These calculated values have been blurred a little, so none is exact

At the approximate hybrid DFT (HSE06) level, the N$_{O}$-Sc$_{Hf}$ complex in monoclinic HfO$_{2}$ (remark: N_O–Sc_Hf(+3) has rearranged away from the named sites) shows a (3+/2+) thermodynamic transition level above the valence band edge of 1.03 eV.